tetragonal LiPtH (P4/nmm) by ML-r2SCAN meta-GGA => bulk modulus 90 GPa
cubic ordered CdTe0.25S0.75 (P-43m), (Cd_Te + Te_Cd) defect complex, charge: 0 by ML-r2SCAN+rVV10 => energy to exchange two nearby atoms 4.4 eV
monoclinic LiMgBr4 (P21/c) by ML-HSE06 hybrid DFT => predicted band gap 2.1 eV
SrO-terminated SrTiO3(001) (cubic perovskite structure)–Ni(111) interface by ML-r2SCAN+rVV10 (remark: this method failed a lab check) => work of separation 1.0 J/m²